Surrogate-model predictions

| Formula | Space group | Case | Method | Remark | Result |
|---|---|---|---|---|---|
| diamond cubic Si | Fd-3m | single Mn interstitial next to a single Ni interstitial | ML-estimated HSE06 | - | stabilization energy of the pair in Mn_i(+2) + Ni_i(0) → Mn_i–Ni_i(+2) 0.22 eV |
| α-quartz SiO2 | - | single Na interstitial and one P atom in place of a host Si atom on neighbouring sites | estimated HSE06 | - | energy released by the reaction P_Si(-1) + Na_i(+1) → P_Si–Na_i(0) 1.98 eV |
| α-Al2O3 | - | Hf substituting for Al and one Be atom in an interstitial position side by side | estimated HSE06 | shallow levels aren't counted | +3/+1 level relative to the VBM 4.84 eV |
| HfO2 | Pca21 | Lu on Hf's site next to Mg on Hf's site | estimated HSE06 | - | reaction energy gain for Lu_Hf(-1) + Mg_Hf(-2) → Lu_Hf–Mg_Hf(-3) -0.27 eV |